# Output of a DFT surrogate for possibly hypothetical materials

Calculations on monolayer ZrNCl on IrTe2 with ML-r2SCAN+rVV10 with HSE06 band edges (remark: this method failed a lab check) yield an electron barrier height of 0.5 eV.

With ML-r2SCAN+rVV10 with HSE06 band edges, we obtain for a TaSe₂ contact to ML PtTe₂ (remark: this method failed a lab check) an electron barrier height of 1.0 eV.

With ML-r2SCAN+rVV10 with HSE06 band edges, we obtain for a Pb(111) contact to ML MoTe₂ (remark: this method failed a lab check) an electron barrier height of 0.4 eV.

With ML-r2SCAN+rVV10 with HSE06 band edges, we obtain for a NbSe₂ contact to ML HfS₂ (remark: this method failed a lab check) an electron barrier height of 0.8 eV.

Calculations on a Cu(100) contact to ML InSe with ML-r2SCAN+rVV10 with HSE06 band edges (remark: this method failed a lab check) yield an electron barrier height of 0.2 eV.

With ML-r2SCAN+rVV10 with HSE06 band edges, we obtain for a W(100) contact to ML α-In₂Se₃ (tetrahedral In down) (remark: this method failed a lab check) an electron barrier height of 0.4 eV.

Calculations on monolayer WSe2 on ZrSiS with ML-r2SCAN+rVV10 with HSE06 band edges (remark: this method failed a lab check) yield an electron barrier height of 1.4 eV.

Calculations on an IrTe₂ contact to ML MoSi₂N₄ with ML-r2SCAN+rVV10 with HSE06 band edges (remark: this method failed a lab check) yield an electron barrier height of 1.4 eV.